Crystal & Symmetry & Case & Functional & E_f (close antisite pair) [eV] \\
\hline
hexagonal MnTi2Sb3 & P6_3/mmc, No. 194 & Mn_Sb–Sb_Mn double antisite, charge: 0 & ML-DFT-r2SCAN & 2.3 \\
orthorhombic Tb2CO5 & Pnma & Tb–C antisite pair, charge: 0 & ML-DFT-r2SCAN & 5.6 \\
orthorhombic CdPdNd & Pnma, No. 62 & Cd_Pd–Pd_Cd double antisite, charge: 0 & ML-DFT-r2SCAN & 0.9 \\
triclinic PdTl2As2Se5 & P-1, No. 2 & As_Tl–Tl_As double antisite, charge: 0 & ML-r2SCAN+rVV10 & 0.9 \\
monoclinic SnPO3Br & Cm, No. 8 & Br_O–O_Br double antisite, charge: 0 & ML-r2SCAN+rVV10 & 2.9 \\
NaSrAs & P4/nmm & Sr and Na on each other's sites, charge: 0 & ML-DFT-r2SCAN & 1.1 \\
hexagonal MoLiO2 & P6_3/mmc, No. 194 & Li_Mo–Mo_Li double antisite, charge: 0 & ML-DFT-r2SCAN & 2.0 \\
trigonal Mg4Re3B4Mo & P3m1, No. 156 & Mg_Mo–Mo_Mg double antisite, charge: 0 & ML-DFT-r2SCAN & 1.7 \\